compound & symmetry & case & method & remark & result \\
\hline
GeO(130) surface & Pmn2$_1$ & from the bulk band edges & ML-HSE06 & - & ionisation energy 5.29 eV \\
CsBeVS$_3$ & P6$_3$/mmc & beryllium on the cesium site (Be$_\text{Cs}$), in the growth that favours it most & ML-r2SCAN with HSE06 band edges & further charges may be stable & defect formation enthalpy with the Fermi energy at midgap 2.32 eV \\
V(110)/LiCl(001) (rock salt type) stack & - & - & ML-r2SCAN+rVV10 & this method failed a lab check & ideal work of separation (W$_{sep}$) 0.47 J m⁻² \\
Al$_{0.3125}$Ga$_{0.6875}$As$_{0.5}$P$_{0.5}$/In$_{0.25}$Al$_{0.75}$Sb heterojunction, (001) orientation, at the in-plane lattice constant of GaAs & - & - & ML-HSE06 with spin–orbit coupling & this method failed a lab check & valence band offset ΔE$_v$ (positive if lower in In$_{0.25}$Al$_{0.75}$Sb) -1.20 eV \\
Ca in Co at 750 K & - & - & ML-r²SCAN & - & ΔG$_{seg}$ (bulk → GB) -1.47 eV \\
amorphous Al$_{0.64}$P$_{0.26}$Si$_{0.1}$O$_{1.81}$ & - & - & ML-r2SCAN+rVV10 & a learned potential made the glass & density 2.75 g/cm3 \\
Ge3O3N2 & Cmcm & - & ML-DD-RSH-CAM with spin-orbit coupling & - & predicted band gap 4.56 eV \\
Ti$_3$Pd$_4$Al & R$\bar{3}$m & - & ML-r²SCAN & - & bulk resistivity at room temperature 125 μΩ cm \\
amorphous Hf$_{0.76}$Te$_{0.24}$O$_2$ & - & - & ML-r2SCAN+rVV10 & a learned potential made the glass & per-atom formation energy -3.08 eV per atom \\
V$_3$GaIr$_2$Pd$_6$ & I$\bar{4}$m2 & - & ML-r²SCAN & - & shear modulus μ 88 GPa \\
BaYSn & Cm & - & ML-r²SCAN & - & ΔH$_f$ -0.66 eV per atom \\
V2Cu12Ag4P6SO31 & P1 & - & ML-GW (G0W0 from r2SCAN) & - & predicted band gap 1.55 eV \\
Na$_2$MgGeS$_4$ & I$\bar{4}$2m & - & ML-r2SCAN, without spin-orbit coupling, over all directions & - & effective mass of electrons 0.54 mₑ \\
amorphous Ag$_{0.24}$Sb$_{0.15}$Te$_{0.53}$Se$_{0.08}$ & - & - & ML-r2SCAN+rVV10 & a learned potential made the glass & per-atom formation energy 0.01 eV per atom \\
C$_6$H$_8$ClNO$_2$ & P$\bar{1}$ & - & ML-r2SCAN+rVV10 & - & ΔH$_f$ -0.34 eV per atom \\
Ti$_3$N$_2$Ge(10$\bar{1}$0) surface & P6$_3$/mmc & - & ML-r²SCAN & - & E$_{surf}$ 1.59 J m⁻² \\